Machine-learning estimates for known or invented materials (not first-principles results)

crystal & space group & case & functional & ionization potential [eV] \\
\hline
Pu$_{2}$URb$_{3}$Se$_{6}$ & No. 12 & (001) slab, from the bulk band edges & ML-HSE06 & 2.09 \\
AlGa$_{7}$Sb$_{8}$ & No. 216 & (100) slab, from the bulk band edges & ML-HSE06 & 4.62 \\
Zn$_{3}$Ag$_{2}$O$_{4}$ & No. 111 & (101) slab, from the bulk band edges & ML-r²SCAN & 5.61 \\
Nb$_{2}$Cu$_{2}$O$_{7}$ & No. 36 & (010) slab, from the bulk band edges & ML-HSE06 & 8.08 \\
CrMgSr$_{2}$O$_{6}$ & No. 14 & (001) slab, from the bulk band edges & ML-r²SCAN+U & 4.82 \\
InTeI & No. 12 & (100) slab, from the bulk band edges & ML-HSE06 & 6.24 \\
InB$_{3}$P$_{4}$ & No. 121 & (102) slab, from the bulk band edges & ML-HSE06 & 5.47 \\
caesium tetrafluoroaluminate & No. 127 & (100) slab, from the bulk band edges & ML-r²SCAN & 8.14 \\